Estimates, from a fitted model

Columns: ML-estimated band gap energy [eV]; ML-estimated Debye temperature θ_D [K]; ML-estimated Young's modulus [GPa]; ML-estimated volume per atom [Å³]
BeGeAs<sub>2</sub> | 1.44 410 130 19.59
MoNi<sub>2</sub>AlTaO<sub>9</sub> | 2.51 495 190 10.85
VKS<sub>2</sub>O<sub>7</sub> | 2.52 333 44 13.90
Pr<sub>2</sub>Rb<sub>2</sub>TeC<sub>4</sub>O<sub>15</sub> | 4.35 334 68 13.99
BaFeBrO2 | 2.26 244 60 19.72
Tb2ZrS5 | 1.60 319 110 20.0
Cu<sub>0.009</sub>Ag<sub>0.001</sub>Bi<sub>2</sub>TeSe<sub>2</sub> | 0.30 168 51 30.0
potassium gadolinium silver telluride KGd<sub>2</sub>Ag<sub>3</sub>Te<sub>5</sub> | 1.15 163 43 30.0
cesium lanthanum tin sulfide CsLaSnS<sub>4</sub> | 2.95 180 31 30.1
Rb2MgGe3Se8 | 2.15 173 28 29.5
CdTm<sub>2</sub>O<sub>4</sub> | 4.10 342 140 14.25
manganese zinc nickel oxide Mn<sub>3</sub>Zn<sub>0.5</sub>Ni<sub>0.5</sub>O<sub>7</sub> | 1.47 532 180 10.41
Co<sub>0.98</sub>B<sub>0.02</sub>I<sub>2</sub>O<sub>6</sub> | 3.64 237 46 14.66
tetragonal DyFO (No. 129) | 6.71 398 180 13.20
VCuBr | 1.74 211 53 18.75
barium europium lutetium selenide BaEu<sub>2</sub>Lu<sub>2</sub>Se<sub>7</sub> | 1.31 201 69 27.0
VRbI<sub>2</sub>O<sub>8</sub> | 2.51 235 42 16.31
potassium terbium nitride K<sub>6</sub>Tb<sub>3</sub>N<sub>5</sub> | 1.14 255 47 22.0
TiSiO<sub>4</sub> | 4.21 727 240 10.76
Dy<sub>2</sub>Ba<sub>3</sub>P<sub>4</sub>Se<sub>16</sub> | 2.18 185 37 28.1
K<sub>1.97</sub>Tl<sub>0.03</sub>MnP<sub>2</sub>O<sub>7</sub> | 4.93 374 55 14.91
SrB<sub>3.2</sub>Sc<sub>0.8</sub>S<sub>7</sub> | 2.67 325 55 19.43
Ge<sub>2</sub>MoPb<sub>3</sub>O<sub>13</sub> | 2.80 321 100 13.38
lanthanum manganese oxide La<sub>2</sub>Mn<sub>2</sub>O<sub>7</sub> | 1.72 482 200 11.84
CsInSi2S6 | 3.19 224 34 25.7
Pr<sub>2</sub>AsCoO<sub>6</sub> | 1.98 426 160 12.11
AlAgGeS<sub>4</sub> | 3.08 270 53 21.9
Cu<sub>1.95</sub>ZnGe<sub>0.3478</sub>Sn<sub>0.0222</sub>Si<sub>0.64</sub>Se<sub>4</sub> | 1.70 269 75 21.5
NbC<sub>4</sub>PO<sub>5</sub> | 3.77 285 30 17.78
Sr3Al2P4 | 1.98 334 80 24.9
sodium iron lanthanum oxide NaFe<sub>2</sub>LaO<sub>5</sub> | 2.13 461 160 12.10
ClH<sub>3</sub>Sr<sub>2</sub> | 3.22 342 64 17.20